Approximate values: calculated results with some random noise added.

In approximate HSE06, the (0/2-) level's depth below the conduction band minimum associated with the La-Y pair (LaHf–YHf) in monoclinic hafnium zirconate (Pc, an ordered alloy) is about 4.52 eV.
The entry for the Mo-Sn pair (MoIn–SnIn) in cubic diindium trioxide records the approximate HSE06 (4+/3+) level's depth below the conduction band minimum as about 0.9 eV.
Evaluating the (2+/+) level's depth below the conduction band minimum for a complex of an As-on-Si substitution and a vanadium-on-Si substitution in 4H-carborundum with approximate HSE06 gives 2.3 eV.
The approximate HSE06 number for the (-/2-) level's depth below the conduction band minimum of Y on Ti's site next to Y on Ti's site in anatase TiO2 (I41/amd) is 1.79 eV.
Result for the Ga-H pair (Ga_Si–Hᵢ) in quartz (silicon(IV) oxide) (P3₂21), approximate HSE06 level, (0/2-) level's depth below the conduction band minimum: about 1.7 eV.
The approximate HSE06 functional places the (2+/+) level's depth below the conduction band minimum for the N-Ta pair (NO–TaHf) in orthorhombic hafnium(IV) oxide (Pca2₁) at 4.49 eV.
Note on the C-H pair (C_O–Hᵢ) in monoclinic hafnium zirconate (Pc, an ordered alloy) (remark: the host may rearrange around C_O–H_i(+7); C_O–H_i(+7) may not be converged): (7+/5+) level's depth below the conduction band minimum with approximate HSE06 is about 3.07 eV.
Based on approximate HSE06, the (0/2-) level's depth below the conduction band minimum for the Y-Y pair (YGe–YGe) in alpha-quartz germanium(IV) oxide (P3₁21) (remark: Y_Ge–Y_Ge(-2) has rearranged away from the named sites) is estimated at about 1.99 eV.
